Surrogate-model predictions for real and hypothetical materials (not calculations):

* Fe2PdI6Cl2 (P-3, no. 147): ML-r²SCAN+U+rVV10 hole DOS effective mass 3.28 mₑ
* CrAsSe3 (Pnma): ML-r²SCAN+rVV10 hole DOS effective mass 1.24 mₑ
* RbLiTiI6 (P312, no. 149): ML-r²SCAN+rVV10 hole DOS effective mass 4.7 mₑ
* Ge13H11N7O3 (Pmm2, no. 25): ML-r²SCAN+rVV10 hole DOS effective mass 2.99 mₑ